Estimated by a model fitted to DFT

Calculations on monoclinic CuAl(10-1)/orthorhombic Pd2B(101) with ML-predicted r²SCAN+rVV10 yield an ideal work of separation (W_sep) of 2.96 J/m².